Q: What does ML-HSE give for a (11-3) slab of GdYTi<sub>2</sub>O<sub>7</sub> [C2/m] (from the bulk band edges)?
A: The electron affinity is 2.98 eV.

Task: estimate the ML-r²SCAN result for a (101) slab of TlTaS<sub>3</sub> [Pnma] (from the bulk band edges).
Answer: electron affinity 4.92 eV